Task: estimate the ML-HSE06 result for SnCeGeSe₄ (#4).
Answer: electronic dielectric constant 9.3

Q: What does ML-r²SCAN give for Na3Li3As2 (P21/m)?
A: The electronic dielectric constant is 6.63.